A fitted model's guesses for materials that may not exist:

| crystal | symmetry | system | theory | remark | result |
|---|---|---|---|---|---|
| cubic CdSe(110)/BaSnO3(100) interface, lattice match 3 | - | - | ML-r2SCAN+rVV10 with HSE06 band edges | - | valence band offset of CdSe with respect to BaSnO3 1.77 eV |
| Eu2AgGe3 | #69 | (010) face | ML-r2SCAN meta-GGA | - | work function φ 2.40 eV |
| MgCo2F6 | #136 | (100) face | ML-r2SCAN meta-GGA | - | surface formation energy 0.79 J/m2 |
| amorphous Al2O3 with a crystalline PtZn overlayer, with 2 interfacial O atoms per nm² | - | - | ML-r2SCAN meta-GGA | a learned potential made the glass | unrelaxed Wad 2.09 J/m2 |
| Ba3Mo2O7 | #194 | F on the O site (FO), in the growth that favours it most | ML-r2SCAN with HSE06 band edges | further charges may be stable | energy of defect formation with the Fermi level at the gap centre 0.58 eV |
| PdPt2S3 | #131 | - | ML-HSE06 with spin-orbit coupling where it matters, averaged at 300 K, over all directions | - | avg. mh* at the HSE06 level 0.78 m0 |
| SrSnO3/LaGaO3 on SrHfO3(001) | - | - | an ML model of a dielectric-dependent hybrid + spin-orbit coupling | this method failed a lab check | valence band offset of SrSnO3 with respect to LaGaO3 -0.64 eV |
| ScFe2B6 | Immm | - | ML-r2SCAN meta-GGA | - | unscreened plasma frequency 2.18 eV |
| amorphous Bi23Se56Ge21 | - | - | ML-HSE06 hybrid DFT | a learned potential made the glass | predicted band gap excluding tail states 2.02 eV |
| LaScO3/KTaO3 interface on K0.5Ag0.5TaO3(001) | - | - | an ML model of a dielectric-dependent hybrid + spin-orbit coupling | this method failed a lab check | valence band offset of LaScO3 with respect to KTaO3 0.13 eV |
| SrAgP | P63/mmc | Cd on Ag's site | ML-r2SCAN with HSE06 band edges | further charges may be stable | ε(0/+) − Ev 0.77 eV |
| Si2N2O(110)/monoclinic BiVO4(11-1) interface | - | - | ML-r2SCAN+rVV10 with HSE06 band edges | - | valence band offset of Si2N2O with respect to BiVO4 0.09 eV |
| Al8As7Sb | F-43m | Al migration by the interstitial mechanism, charge: 3, path: the easiest | ML-r2SCAN+rVV10 on a learned potential's paths | - | migration energy 1.09 eV |
| PbTi(BO3)2 | R-3 | - | ML-r2SCAN+rVV10 | - | modulus of elasticity in shear 56 GPa |
| V8Cr7TcIr4 | Amm2 | - | ML-r2SCAN meta-GGA | - | bulk modulus B0 200 GPa |
| monolayer WSSe (Se side down) on Cu(110) | - | - | ML-r2SCAN+rVV10 with HSE06 band edges | this method failed a lab check | Schottky barrier Φn 0.76 eV |
| Ti2Al3GaSiGe | #194 | - | ML-r2SCAN meta-GGA | - | unscreened plasma frequency 4.12 eV |
| 1L-MoSSe (Se side down)/Mo(111) interface | - | - | ML-r2SCAN+rVV10 | - | work per unit area to rigidly separate the interface 1.58 J/m2 |
| Ag2PS3 (silver hexathiohypodiphosphate) | #19 | P vacancy (VP) | ML-r2SCAN+rVV10 with HSE06 band edges | further charges may be stable | ε(−/0) − Ev 1.31 eV |
| amorphous Ba32Ti27Ta23Nb18 oxide | - | - | ML-r2SCAN with HSE06's shift | a learned potential made the glass; this method failed a lab check | predicted optical band gap (Tauc) 4.51 eV |
| amorphous HfSiO4 with a crystalline Cu3Ta overlayer, with 7 interfacial O atoms per nm² | - | - | ML-r2SCAN meta-GGA | a learned potential made the glass; this method failed a lab check | effective work function 4.97 eV |
| Ir4Ga3Al | #123 | - | ML-r2SCAN meta-GGA | - | unscreened plasma frequency 4.71 eV |
| Pb3BiAuSeS4 | Cm | Se and Pb on each other's sites, charge: 0 | ML-r2SCAN meta-GGA | - | defect formation energy E_form of a closely spaced antisite pair 2.23 eV |
| Lu3Ac13O24 | C2 | - | ML-HSE06 hybrid DFT | - | ε_inf 3.70 |